These calculated values have been blurred a little, so none is exact.

Within the approximate DFT-r2SCAN approximation, the binding energy (positive if they attract) (Be_Ga(-1) + F_N(+2) → Be_Ga–F_N(+1)) for a pair made of a substitutional beryllium impurity at the gallium site and a substitutional fluorine impurity at the nitrogen site (BeGa–FN) in GaN takes the value 1.85 eV.
Our approximate DFT-r2SCAN estimate of the segregation energy (from the interior of Ge) for Cl in an interfacial interstitial site of the Ge-on-Si(110) heterostructure (0.8×10¹⁴ per cm²) (remark: another sort of site lies lower) is about -0.02 eV.
The approximate DFT-HSE06 prediction for the transition level below conduction band (-1/-3) of a pair made of a substitutional aluminum impurity at the zirconium site and a substitutional magnesium impurity at the zirconium site (AlZr–MgZr) in m-ZrO2 (remark: the host may rearrange around Al_Zr–Mg_Zr(-1)) is about 2.91 eV.
The approximate DFT-r2SCAN data give the transition level above valence band (-2/-3) for a pair made of a substitutional carbon impurity at the oxygen site and a substitutional titanium impurity at the hafnium site (CO–TiHf) in ordered Hf0.5Zr0.5O2 (Pc, an ordered alloy) (remark: some electrons of C_O–Ti_Hf(-3) may be the host's own) as about 4.4 eV.
For the hole barrier from the lower sheet into the upper of a vertical MoxW1−xTe2 (x = 0.25)/MoS2 heterostructure of monolayers (remark: this method failed a lab check: barrier for holes), approximate r2SCAN+rVV10 with HSE06 band edges yields -1.58 eV.
In the case of a substitutional Al impurity (Ge or Si site) at the Si0.5Ge0.5-on-Si(001) interface (0.84×10¹⁴ per cm²) (remark: the alloy is an ordered stand-in), the segregation energy (from the interior of Si) from approximate DFT-r2SCAN is about -0.25 eV.
The approximate DFT-HSE06 number for the binding energy (positive if they attract) (between neutral defects) of Sc on Ga's site next to Zn on Ga's site in wurtzite GaN (P63mc) is about 0.03 eV.
Based on approximate HSE06 + SOC, the electron barrier from the first layer into the second for AlP/GaP0.6875Sb0.3125 on AlP(001) is estimated at about 0.36 eV.
Note on Al on Si's site next to a vacancy of O in ZrSiO4 (I41/amd): transition level above valence band (0/-1) with approximate DFT-r2SCAN is 3.0 eV.
Within the approximate r2SCAN (Ansatz, unrelaxed, k points: 4) approximation, the shift of the electron barrier for the P-doped a-Ti0.50(Si,Ge)0.50/Si0.5Ge0.5 interface (sample 4, dopant on Si site 1 in layer 1, coordination 2 Ti + 1 Ge + 3 Si) takes the value about 0.0 eV.
Result for a pair made of a substitutional sulfur impurity at the arsenic site and a substitutional tin impurity at the indium site (SAs–SnIn) in CuAu-type In0.5Ga0.5As (an ordered alloy), approximate DFT-HSE06 level, binding energy (positive if they attract) (between neutral defects): -0.7 eV.
Evaluating the binding energy (positive if they attract) (Fermi level at mid-gap) for O on F's site next to interstitial F in CaF2 (Fm-3m) with approximate DFT-HSE06 gives about -0.43 eV.
Turning to interstitial iron (Fe_{i}) diffusion in zircon-type ZrSiO4 (charge state +3, unpaired electrons: 5), the approximate DFT-HSE06 migration barrier (along [0 0 1]) amounts to 0.26 eV.
The table lists the approximate DFT-HSE06 metastable transition level below conduction band (+1/0) for Lu on Hf's site next to S on O's site in monoclinic HfO2 (P21/c) (remark: a level of Lu_Hf–S_O may be missing) as about 3.24 eV.
For reference, the approximate DFT-HSE06 transition level above valence band (+1/0) for a pair made of a substitutional calcium impurity at the gallium site and a substitutional germanium impurity at the gallium site (CaGa–GeGa) in β-Ga2O3 is about 0.07 eV.
Method: approximate DFT-r2SCAN; property: segregation energy at the deepest site; structure: Se dissolved in Cu at 800 K; value: -1.11 eV.
Evaluating the metastable transition level below conduction band (+2/+1) for a pair made of a substitutional fluorine impurity at the oxygen site and an interstitial hydrogen atom (F_{O}–H_{i}) in theta-Al2O3 with approximate DFT-HSE06 gives 1.88 eV.
The value we adopt for the approximate DFT-HSE06 binding energy (positive if they attract) (between neutral defects) of a vacancy of N next to interstitial H in beta-Si3N4 (P63/m) (remark: the host may rearrange around v_N–H_i(0)) is about 3.38 eV.
